# Learned estimates of DFT results for possibly hypothetical materials (not calculations)

We ran ML-r2SCAN+D3 on melt-quenched amorphous GeTe (atomic ratio Ge:Te = 12:88) (remark: a learned potential made the glass) and found that its predicted Eg (without band tails) is 0.89 eV.
When melt-quenched amorphous SiAsTeS (atomic ratio Si:As:Te:S = 12:5:33:50) is calculated with ML-HSE06 (remark: a learned potential made the glass), the predicted Eg (without band tails) is 1.91 eV.
When amorphous Sb95Sc5 oxide is calculated with ML-HSE06 (remark: a learned potential made the glass), the predicted bandgap with tail states is 3.44 eV.
When melt-quenched amorphous Al40.4Mg4.5O35.3N19.8 is calculated with ML-HSE06 (remark: a learned potential made the glass), the predicted bandgap with tail states is 3.73 eV.
We ran ML-r²SCAN on melt-quenched amorphous Si24.9Mg15.3O49N10.8 (remark: a learned potential made the glass) and found that its predicted bandgap with tail states is 3.56 eV.
When melt-quenched amorphous GeTeSe (atomic ratio Ge:Te:Se = 10:45:45) is calculated with ML-HSE06 (remark: a learned potential made the glass), the predicted Eg (without band tails) is 1.58 eV.
When melt-quenched amorphous GeSiAsSe (atomic ratio Ge:Si:As:Se = 19:3:8:70) is calculated with ML-r2SCAN+D3 (remark: a learned potential made the glass), the predicted Eg (without band tails) is 1.81 eV.
When melt-quenched amorphous Si18.5Y12.5La3Mg3O63.1 is calculated with ML-HSE06 (remark: a learned potential made the glass), the predicted bandgap with tail states is 5.72 eV.
When melt-quenched amorphous Si21.9Mg20.3O45.1N12.7 is calculated with ML-r²SCAN (remark: a learned potential made the glass), the predicted bandgap with tail states is 3.39 eV.
When melt-quenched amorphous Ge31.2Sc2.8Ta1.4O52.9N11.6 is calculated with ML-r²SCAN (remark: a learned potential made the glass), the predicted bandgap with tail states is 2.86 eV.
When amorphous Si₀.₈₁Y₀.₁₉O₁.₄₆N₀.₃ is calculated with ML-HSE06 (remark: a learned potential made the glass), the predicted bandgap with tail states is 4.86 eV.
When melt-quenched amorphous Ga30.1Ta4.5Ti3O62.4 is calculated with ML-HSE06 (remark: a learned potential made the glass), the predicted bandgap with tail states is 4.41 eV.
When melt-quenched amorphous Si26.1Y8.7O65.2 is calculated with ML-HSE06 (remark: a learned potential made the glass), the predicted bandgap with tail states is 5.89 eV.
We ran ML-r²SCAN on amorphous Al40Sc30Si30 oxide (remark: a learned potential made the glass) and found that its predicted bandgap with tail states is 4.26 eV.
We ran ML-r2SCAN+D3 on amorphous As27Ge23Sb9Te35Se6 (remark: a learned potential made the glass) and found that its predicted Eg (without band tails) is 1.07 eV.
We ran ML-r2SCAN+D3 on melt-quenched amorphous NiAsTeSe (atomic ratio Ni:As:Te:Se = 25:33:13:29) (remark: a learned potential made the glass) and found that its predicted Eg (without band tails) is 1.47 eV.
When melt-quenched amorphous Si17.7Y11.4Al8.2Ti2O45N15.8 is calculated with ML-r²SCAN (remark: a learned potential made the glass), the predicted bandgap with tail states is 2.81 eV.
When amorphous Si96Mg4 oxide is calculated with ML-HSE06 (remark: a learned potential made the glass), the predicted bandgap with tail states is 6.13 eV.
We ran ML-r²SCAN on melt-quenched amorphous Sc37.8Ta1.6O60.6 (remark: a learned potential made the glass) and found that its predicted bandgap with tail states is 3.90 eV.
We ran ML-r2SCAN+D3 on amorphous Sb16Ge6Se60Te18 (remark: a learned potential made the glass) and found that its predicted Eg (without band tails) is 1.16 eV.
When melt-quenched amorphous GaGeSeS (atomic ratio Ga:Ge:Se:S = 3:33:35:29) is calculated with ML-HSE06 (remark: a learned potential made the glass), the predicted Eg (without band tails) is 2.38 eV.
When melt-quenched amorphous Si17.2Sc16.4Mg3.7O62.7 is calculated with ML-HSE06 (remark: a learned potential made the glass), the predicted bandgap with tail states is 5.54 eV.
We ran ML-r²SCAN on amorphous Si51Mg35Sr14 oxide (remark: a learned potential made the glass) and found that its predicted bandgap with tail states is 4.32 eV.
We ran ML-HSE06 on amorphous Ge36Sb22S42 (remark: a learned potential made the glass) and found that its predicted Eg (without band tails) is 1.68 eV.